Zn16Y2Te7S12 [No. 2]
functional: ML-HSE06
ion-clamped dielectric constant: 6.2

Si0.8Ti0.2O1.71N0.19 on top of 4H-SiC
functional: ML-r²SCAN with hybrid band edges
remark: a learned potential made the glass; this method failed a lab check
conduction band lineup (Si0.8Ti0.2O1.71N0.19 measured from 4H-SiC): 1.4 eV

(130)-oriented Ba6SeS4 surface [No. 63]
functional: ML-r²SCAN+rVV10
E_surf: 0.5 J/m²

YBaN2 [No. 12], V_N^0 defect, μ_N at the N-rich limit
functional: ML-r2SCAN
E_f: 1.1 eV

(001)-oriented SrTeO4 surface [No. 88], from the bulk band edges
functional: ML-r2SCAN
ionization potential: 7.7 eV

X1 oxyorthosilicate-structured La2SiO5(−101)–Al3Sc(111) interface
functional: ML-r²SCAN+rVV10
remark: this method failed a lab check
ideal work of separation: 1.0 J/m²

Cu3NbAc2Se5O2 [No. 4], Nb_Cu defect, growth conditions most conducive to defect formation
functional: ML-r²SCAN with HSE06 band edges
remark: further charges may be stable
energy of defect formation with the Fermi level at the gap centre: 4.0 eV

a-(Ta2O5)0.727(Al2O3)0.091(ZrO2)0.182
functional: ML-r2SCAN
remark: a learned potential made the glass
DC dielectric constant: 17

TaC(100)/1L WSSe (S side down) junction
functional: ML-r²SCAN+rVV10 with HSE06 band edges
remark: this method failed a lab check
n-SBH: 0.2 eV

SrBaGe [No. 62]
functional: ML-r2SCAN
static k value: 32

FeNaTl3Cl6 [No. 12]
functional: ML-r²SCAN+U+rVV10
estimated electronic band gap: 2.8 eV

Mo3TaN5 [No. 216], V_N^0 defect, μ_N at the N-rich limit
functional: ML-r2SCAN
E_f: 1.2 eV

PuYbLi2F8 [No. 32]
functional: ML-r2SCAN
estimated electronic band gap: 0.0 eV

Pt3Si/SiGe(001) metal-semiconductor junction
functional: ML-r²SCAN with HSE06 band edges
remark: this method failed a lab check
n-SBH: 0.8 eV

C22H14N4O4 [P-1]
functional: ML-r²SCAN+rVV10
estimated electronic band gap: 2.1 eV

Zr in Al at 700 K
functional: ML-r2SCAN
ΔG_seg (bulk → GB): -0.4 eV

amorphous SiO2/HfO2 with a mixed-oxide dipole layer (75% Ge, 25% Pr)
functional: ML-r2SCAN
remark: a learned potential made the glass; this method failed a lab check; the HfO2 is largely crystalline
ΔVt: -0.22 V

amorphous SiO2/HfO2 with an oxide layer of 75% Ho and 25% Rb
functional: ML-r2SCAN
remark: a learned potential made the glass; this method failed a lab check; the HfO2 is largely crystalline
ΔVt: -0.76 V

film of Ga2O3(100) [C2/m] on Cu2CdSiSe4(110) [Pmn21]
functional: ML-r²SCAN+rVV10 with HSE06 band edges
valence band lineup (Ga2O3 measured from Cu2CdSiSe4): -2.7 eV

C20H12N2O4Pb [P-1]
functional: ML-r²SCAN+rVV10
modulus of rigidity: 6 GPa

HfCa2O4 [No. 55], S_O defect, growth conditions most conducive to defect formation
functional: ML-r²SCAN with HSE06 band edges
remark: further charges may be stable
energy of defect formation with the Fermi level at the gap centre: 1.8 eV

PtPdK2O4 [No. 38]
functional: ML-r2SCAN
r2SCAN high-frequency relative permittivity: 4.6

a-(ZrO2)0.726(La2O3)0.274
functional: ML-r2SCAN
remark: a learned potential made the glass
DC dielectric constant: 25

(011)-oriented LuOF surface [No. 62]
functional: ML-r2SCAN
ionization potential: 6.6 eV